ML-HSE06 gives Ga5NbRh6 (space group Immm, No. 71) an estimated energy gap of 0.00 eV.
ML-r2SCAN+rVV10 predicts that a (10-11)-oriented surface of AuP17Ru15Ti6 (space group P-62m, No. 189) has a surface energy σ of 1.95 J/m².
ML-r2SCAN gives (Tb,Ba)Ox-inserted amorphous SiO2/HfO2 (inserted cations: 75% Tb, 25% Ba) (remark: a learned potential made the glass; this method failed a lab check; the HfO2 is largely crystalline) a ΔVT of -0.723 V.
ML-r2SCAN predicts that AsCaCdF (space group P4/nmm, No. 129) has a static k value of 21.7.
ML-r2SCAN+rVV10 gives amorphous SiTeON (20 at.% Si, 17.1 at.% Te, 40.3 at.% O and 22.6 at.% N) (remark: a learned potential made the glass) a density of 4.13 g/cm3.
ML-r2SCAN+rVV10 predicts that Ti3O(0001) covered by BeTe(110) (remark: this method failed a lab check) has an ideal work of separation of 2.31 J/m².
ML-r2SCAN gives amorphous As–Se–S (27 at.% As, 54 at.% Se and 19 at.% S) (remark: a learned potential made the glass) a static relative permittivity of 9.4.
ML-r2SCAN predicts that AgGa on amorphous SiO2 (remark: a learned potential made the glass; this method failed a lab check) has an effective metal work function of 4.09 eV.
ML-PBEsol gives Mg3Mo5N12W2 (space group Cmcm, No. 63) a bulk modulus K of 278 GPa.
ML-r2SCAN+rVV10 with HSE06 band edges gives P63/mmc C(0001) on I-42d AgGaSe2(101) (remark: this method failed a lab check) a Schottky barrier to the conduction band of 0.17 eV.
ML-r2SCAN+rVV10 predicts that CeO2(110) covered by ZnSe(100) (remark: this method failed a lab check) has an ideal work of separation of 1.04 J/m².
ML-r2SCAN predicts that a single Bi ↔ P site swap in Ba3BiP (space group P21/c, No. 14) (charge: 0) has an energy cost of swapping two nearby atoms of 1.15 eV.
ML-r2SCAN+rVV10 predicts that amorphous Ge–Si–Sb–Te (22 at.% Ge, 19 at.% Si, 4 at.% Sb and 55 at.% Te) (remark: a learned potential made the glass) has a density of 4.89 g/cm3.
ML-r2SCAN+rVV10 with HSE06 band edges gives Re(0001)/GaPO4(01−12) a Schottky barrier to the conduction band of 2.62 eV.
ML-r2SCAN predicts that a (312)-oriented surface of InRu4Ta2Zn (space group P4/mmm, No. 123) has a work function φ of 4.20 eV.
ML-r2SCAN gives As2CdO7Sr (space group P-1, No. 2) a shear modulus G of 31.6 GPa.
ML-r2SCAN gives PtTa3Ti5 (space group P4/nmm, No. 129) an enthalpy of formation of -0.23 eV atom⁻¹.
ML-r2SCAN+rVV10 with HSE06 band edges predicts that Na vacancy in BaNa2SnSeS3 (space group P1) (in the growth that favours it most) (remark: further charges may be stable) has an E_form (EF at midgap) of 0.35 eV.
ML-r2SCAN predicts that Sc6Y2Zr (space group P-62m, No. 189) (remark: without LO-TO splitting) has a highest optical phonon frequency at Γ of 213 1/cm.
ML-r2SCAN gives B2BiPd5Sc2 (space group P-3m1, No. 164) a bulk resistivity at room temperature of 53 μΩ-cm.
ML-r2SCAN with HSE06's shift gives amorphous As–Se (12 at.% As and 88 at.% Se) (remark: a learned potential made the glass; this method failed a lab check) an estimated Tauc gap of 1.48 eV.
an ML model of a dielectric-dependent hybrid + SOC predicts that the K0.5Ag0.5NbO3/BiSc0.75In0.25O3 heterojunction, strained to GdScO3 (001) (remark: this method failed a lab check) has a valence-band offset (K0.5Ag0.5NbO3 minus BiSc0.75In0.25O3) of -0.50 eV.
ML-HSE06 + SOC gives the CdSeTe (68.75% Te)/InSb heterojunction, strained to CdTe (001) (remark: this method failed a lab check) a valence-band offset (CdSe0.3125Te0.6875 minus InSb) of -0.77 eV.
ML-r2SCAN predicts that Al2InSn3 (space group P4/mmm, No. 123) has a plasma frequency ωp of 8.92 eV.